# Properties predicted by machine learning for real and hypothetical materials (not first-principles results)

Q: What does ML-DFT (r2SCAN) give for Y2WRh5B2 (space group P4/mbm)?
A: The energy of formation is -0.64 eV/atom.

Q: What does ML-DFT (r2SCAN) give for TaAlB$_{2}$(116) (space group I4$_{1}$/amd, #141)?
A: The work function is 4.32 eV.